Formula & Theory & Remark & n-type Schottky barrier [eV] \\
\hline
1T-TaSe2 contact to ML BiOCl & ML-r2SCAN+rVV10 with HSE06 band edges & this method failed a lab check & 0.37 \\